Every entry in this file is a machine-learned estimate of what the listed functional would return, not a calculated or measured result. Some random noise has been added.

Density functional theory with ML-estimated HSE06 puts the binding energy (neutral pair relative to its separate neutral parts, positive if bound) for an extra Fe atom on the monolayer as a nearest neighbour of an extra Ru atom on the monolayer in monolayer WSe2 at 2.9 eV.
ML-estimated HSE06 | the nearest-neighbour configuration of an extra Sc atom between lattice sites and Re on the Ti sublattice in rutile TiO2 | association energy (energy released on pairing, with all species neutral) | 2.0 eV
[ML-estimated HSE06] The neutral binding energy (referenced to the two isolated neutral defects, positive if pairing is favoured) for the first-neighbour pair formed by an extra Ag atom between lattice sites and one Mn atom in an interstitial position in wurtzite ZnO is 0.8 eV.
In this work, the defect binding energy (pair and separate parts all uncharged, positive means bound) for a defect pair in zinc-blende GaAs with an extra Cu atom between lattice sites next to the Na-on-Ga substitution at the ML-estimated HSE06 level is 1.7 eV.
For SiC (F-43m) containing substitutional In on the Si site and the Mn interstitial as nearest neighbours, we find the ML-estimated HSE06 neutral-pair binding energy to be about 2.0 eV.
Here the association energy (energy released on pairing, with all species neutral) for a vacancy on the P sublattice in the first coordination shell of Al occupying one In site in InP is given by ML-estimated HSE06 as -0.1 eV.
Based on ML-estimated HSE06, the binding energy for the first-neighbour pair formed by an extra Ru atom between lattice sites and one Mn atom in an interstitial position in rutile GeO2 (remark: all defects neutral) is estimated at about 0.4 eV.
With ML-estimated HSE06, the binding energy (neutral pair relative to its separate neutral parts, positive if bound) for the nearest-neighbour configuration of a vacancy on the N sublattice and a single Pt atom replacing Al in AlN (P63mc) is about 3.7 eV.
